Surrogate-model predictions

When a zinc–platinum defect pair (Zn(Ge)–Pt(Ge)) in germanium (Ge) is calculated with ML-estimated HSE06 hybrid DFT, the Eb (neutral pair from neutral constituents, > 0 is attractive) is 1.11 eV.

We ran ML-predicted HSE06 hybrid DFT on a silicon–molybdenum defect pair (Si(Ga)–Mo(Ga)) in beta-gallium(III) oxide (C2/m) and found that its Eb (neutral pair from neutral constituents, > 0 is attractive) is 0 eV.

When a copper–iron defect pair (Cu(i)–Fe(Al)) in α-aluminum oxide is calculated with estimated HSE06 hybrid DFT, the Eb (Fe(Al)^{-} + Cu(i)^{+} -> (Fe(Al)-Cu(i))^{0}, > 0 is attractive) is 1.12 eV.

When a nitrogen–carbon defect pair (N(i)–C(Al)) in aluminum nitride (AlN) is calculated with estimated HSE06 hybrid DFT, the Eb (C(Al)^{+} + N(i)^{-} -> (C(Al)-N(i))^{0}, > 0 is attractive) is 3.46 eV.

When interstitial Cl next to interstitial Ni in cubic BAs (F-43m) is calculated with surrogate HSE06 hybrid DFT, the Eb (Cl(i)^{+} + Ni(i)^{0} -> (Cl(i)-Ni(i))^{+}, > 0 is attractive) is 0.42 eV.

When a lithium–vacancy defect pair (Li(i)–Vac(S)) in cubic zinc sulphide is calculated with surrogate HSE06 hybrid DFT, the Eb (Vac(S)^{2+} + Li(i)^{+} -> (Vac(S)-Li(i))^{3+}, > 0 is attractive) is -0.72 eV.

When a silicon–carbon defect pair (Si(Mo)–C(S)) in 2H-molybdenum disulphide is calculated with ML-HSE06 hybrid DFT, the Eb (C(S)^{-} + Si(Mo)^{-} -> (C(S)-Si(Mo))^{2-}, > 0 is attractive) is 0.49 eV.

When N on O's site next to interstitial Fe in cubic Y2O3 (Ia-3) is calculated with ML-predicted HSE06 hybrid DFT, the Eb (N(O)^{-} + Fe(i)^{0} -> (N(O)-Fe(i))^{-}, > 0 is attractive) is 0.33 eV.

We ran surrogate HSE06 hybrid DFT on an oxygen–potassium defect pair (O(i)–K(i)) in β-silicon nitride and found that its Eb (K(i)^{+} + O(i)^{0} -> (K(i)-O(i))^{+}, > 0 is attractive) is 0.62 eV.

We ran ML-estimated HSE06 hybrid DFT on Li on Hf's site next to a vacancy of Hf in HfO2 (Pca21) and found that its Eb (Li(Hf)^{3-} + Vac(Hf)^{2-} -> (Li(Hf)-Vac(Hf))^{5-}, > 0 is attractive) is 0.02 eV.

When a zirconium–lithium defect pair (Zr(Zn)–Li(Zn)) in zinc oxide (ZnO) is calculated with ML-predicted HSE06 hybrid DFT, the Eb (Li(Zn)^{-} + Zr(Zn)^{2+} -> (Li(Zn)-Zr(Zn))^{+}, > 0 is attractive) is 1.11 eV.

We ran estimated HSE06 hybrid DFT on a tin–nitrogen defect pair (Sn(Zr)–N(O)) in monoclinic zirconium dioxide and found that its Eb (N(O)^{4+} + Sn(Zr)^{0} -> (N(O)-Sn(Zr))^{4+}, > 0 is attractive) is 0.45 eV.

We ran surrogate HSE06 hybrid DFT on a gallium–germanium defect pair (Ga(i)–Ge(Ga)) in gallium nitride (GaN) and found that its Eb (Ge(Ga)^{+} + Ga(i)^{3+} -> (Ge(Ga)-Ga(i))^{4+}, > 0 is attractive) is -1.53 eV.

When a tellurium–aluminum defect pair (Te(O)–Al(Si)) in α-quartz silica is calculated with ML-predicted HSE06 hybrid DFT, the Eb (Al(Si)^{0} + Te(O)^{+} -> (Al(Si)-Te(O))^{+}, > 0 is attractive) is 3.21 eV.

We ran ML-estimated HSE06 hybrid DFT on B on Ga's site next to Mn on Ga's site in zinc-blende GaAs (F-43m) and found that its Eb (neutral pair from neutral constituents, > 0 is attractive) is 0.03 eV.

When a vacancy–oxygen defect pair (Vac(P)–O(P)) in indium phosphide (InP) is calculated with estimated HSE06 hybrid DFT, the Eb (Fermi energy at the valence band edge, > 0 is attractive) is -0.41 eV.

When C on La's site next to Cd on La's site in hexagonal La2O3 (P-3m1) is calculated with ML-HSE06 hybrid DFT, the Eb (C(La)^{2+} + Cd(La)^{+} -> (C(La)-Cd(La))^{3+}, > 0 is attractive) is 0.81 eV.

When Ti on Si's site next to vanadium (V, which isn't a vacancy) on Si's site in 4H-SiC (P63mc) is calculated with estimated HSE06 hybrid DFT, the Eb (Ti(Si)^{0} + vanadium(Si)^{0} -> (Ti(Si)-vanadium(Si))^{0}, > 0 is attractive) is 0.21 eV.

We ran ML-HSE06 hybrid DFT on a niobium–magnesium defect pair (Nb(In)–Mg(In)) in bixbyite indium(III) oxide (Ia-3) and found that its Eb (Mg(In)^{0} + Nb(In)^{2+} -> (Mg(In)-Nb(In))^{2+}, > 0 is attractive) is 0.28 eV.

When a sodium–beryllium defect pair (Na(Al)–Be(La)) in rhombohedral LAO (R-3c) is calculated with ML-predicted HSE06 hybrid DFT, the Eb (neutral pair from neutral constituents, > 0 is attractive) is 1.62 eV.

We ran surrogate HSE06 hybrid DFT on a copper–titanium defect pair (Cu(i)–Ti(Zr)) in monoclinic HZO (HfZrO4) (Pc) (ordered alloy phase) and found that its Eb (neutral pair from neutral constituents, > 0 is attractive) is 1.87 eV.

When a lithium–sulfur defect pair (Li(i)–S(O)) in α-quartz germania (P3_121) is calculated with surrogate HSE06 hybrid DFT, the Eb (Fermi level at the host's own trapped hole's level, > 0 is attractive) is -1.14 eV.

We ran estimated HSE06 hybrid DFT on a chlorine–phosphorus defect pair (Cl(i)–P(C)) in cubic diamond (carbon) and found that its Eb (P(C)^{+} + Cl(i)^{-} -> (P(C)-Cl(i))^{0}, > 0 is attractive) is 1.62 eV.

We ran estimated HSE06 hybrid DFT on a vacancy–barium defect pair (Vac(Al)–Ba(Al)) in aluminum arsenide (AlAs) and found that its Eb (Ba(Al)^{0} + Vac(Al)^{0} -> (Ba(Al)-Vac(Al))^{0}, > 0 is attractive) is 1.55 eV.

When a tungsten–sulfur defect pair (W(Zn)–S(O)) in monoclinic IGZO (InGaZnO4) (P2/m) (ordered alloy phase) is calculated with ML-estimated HSE06 hybrid DFT, the Eb (Fermi energy at the conduction band edge, > 0 is attractive) is 0.11 eV.

When a gold–gold defect pair (Au(Si)–Au(Si)) in silicon (Si) is calculated with surrogate HSE06 hybrid DFT, the Eb (Au(Si)^{0} + Au(Si)^{0} -> (Au(Si)-Au(Si))^{0}, > 0 is attractive) is 1.57 eV.

We ran ML-estimated HSE06 hybrid DFT on a silicon–fluorine defect pair (Si(B)–F(N)) in h-boron nitride (P6_3/mmc) and found that its Eb (F(N)^{0} + Si(B)^{+} -> (F(N)-Si(B))^{+}, > 0 is attractive) is 2.89 eV.

When a chromium–sulfur defect pair (Cr(i)–S(Ge)) in zincblende SiGe (ordered alloy phase) is calculated with surrogate HSE06 hybrid DFT, the Eb (Fermi energy at the conduction band edge, > 0 is attractive) is 1.26 eV.

When Ti on Ga's site next to interstitial H in zinc-blende GaSb (F-43m) is calculated with ML-estimated HSE06 hybrid DFT, the Eb (Ti(Ga)^{+} + H(i)^{+} -> (Ti(Ga)-H(i))^{2+}, > 0 is attractive) is -0.12 eV.

We ran surrogate HSE06 hybrid DFT on a vacancy–manganese defect pair (Vac(Si)–Mn(Hf)) in hafnon (hafnium silicate) and found that its Eb (Fermi energy at mid-gap, > 0 is attractive) is -0.34 eV.

We ran ML-HSE06 hybrid DFT on an yttrium–selenium defect pair (Y(Zr)–Se(O)) in zircon-type ZrSiO4 and found that its Eb (Se(O)^{3+} + Y(Zr)^{+} -> (Se(O)-Y(Zr))^{4+}, > 0 is attractive) is 1.36 eV.